{"compound": "Nb₂In₂Bi₂IrRu₂", "space_group": "R3m", "system": "(112̄0) face", "method": "ML-RPBE", "adsorption energy of H by RPBE [eV]": -0.49}
{"compound": "BeLa2O4", "space_group": "Pnma", "system": "(101) surface, from the bulk band edges", "method": "ML-r²SCAN", "ionization potential [eV]": 5.13}
{"compound": "Tl3Hf on amorphous SiO2", "method": "ML-r²SCAN", "remark": "a learned potential made the glass", "unrelaxed work of separation [J/m²]": 0.17}
{"compound": "amorphous 28.2La₂O₃-44.9SiO₂-26.9SrO (mol%)", "method": "an ML model of a learned potential", "density [g/cm³]": 4.78}
{"compound": "ThOCl", "space_group": "P2₁", "method": "ML-HSE", "estimated band gap [eV]": 1.00}
{"compound": "Pnma BaBr₂(100) deposited on R3m InSe(0001)", "method": "ML-r2SCAN+rVV10 with HSE06 band edges", "valence offset (film less substrate) [eV]": -1.88}
{"compound": "Ca₂Te₃Pb", "space_group": "P1̄", "method": "ML-r2SCAN and r2SCAN+rVV10", "static dielectric constant": 26.0}
{"compound": "Sm3AlO6", "space_group": "Cmc21", "method": "ML-r²SCAN", "static dielectric constant": 13.7}
{"compound": "amorphous Al85Ni15 oxynitride with 42% N", "method": "ML-r2SCAN with HSE06's shift", "remark": "a learned potential made the glass; this method failed a lab check", "estimated Tauc gap [eV]": 3.74}
{"compound": "Rb2AlGaO4", "space_group": "Cm", "method": "ML-r2SCAN+rVV10", "shear modulus [GPa]": 32.9}
{"compound": "Sc5Sb4Te", "space_group": "Immm", "method": "ML-r²SCAN", "shear modulus [GPa]": 43.5}
{"compound": "Fe₂O₂(TeO₃)", "space_group": "P2₁/c", "system": "(1 0 1) face, from the bulk band edges", "method": "ML-HSE", "ionization potential [eV]": 7.36}
{"compound": "P6₃22 BaAl₂O₄(0001) deposited on R3̄c Al₂O₃(0001)", "method": "ML-r2SCAN+rVV10 with HSE06 band edges", "valence offset (film less substrate) [eV]": 0.23}
{"compound": "Cd(101̄0)–single-layer PtTe₂ interface", "method": "ML-r2SCAN+rVV10 with HSE06 band edges", "remark": "this method failed a lab check", "electron barrier [eV]": 0.66}
{"compound": "amorphous 57TeO₂-31SiO₂-12GeO₂ (mol%)", "method": "ML-r2SCAN+rVV10", "remark": "a learned potential made the glass", "Young's modulus [GPa]": 51.5}
{"compound": "GaAs₀.₅₆₂₅Sb₀.₄₃₇₅/Al₀.₃₁₂₅Ga₀.₆₈₇₅P grown on InP(001)", "method": "ML-HSE06 + SOC", "remark": "this method failed a lab check", "electron barrier from the first layer into the second [eV]": -0.05}
{"compound": "Mg₂Zr₃O₈", "space_group": "C2/m", "method": "ML-r²SCAN", "electron effective mass [m_e]": 1.12}
{"compound": "Hf₆FeZn₂", "space_group": "P6̄2m", "method": "ML-r²SCAN", "plasma frequency [eV]": 3.08}
{"compound": "Ti3Fe", "space_group": "Fm-3m", "system": "(110) surface", "method": "ML-r²SCAN", "adsorption energy of F by r2SCAN [eV]": -2.74}
{"compound": "Ir₄Cu₃Sb", "space_group": "I4/mmm", "method": "ML-HSE", "estimated band gap [eV]": 0.00}
{"compound": "AgCu₂PSe₄", "space_group": "I4̄2m", "system": "fluorine substitutional on selenium", "method": "ML-HSE", "remark": "further charges may be stable", "transition level above valence band (0/-1) [eV]": 0.67}
{"compound": "C₂₀H₂₄CrCl₂Li₈", "space_group": "P1̄", "method": "ML-HSE", "estimated band gap [eV]": 2.88}
{"compound": "PbGa₅O₇F₃", "space_group": "Cmc2₁", "system": "at T = 300 K", "method": "ML-r²SCAN", "isotopically pure lattice thermal conductivity [W/(m K)]": 1.33}
{"compound": "amorphous 83SiO₂-9.9P₂O₅-7Y₂O₃ (mol%)", "method": "ML-r²SCAN", "remark": "a learned potential made the glass", "static dielectric constant": 5.01}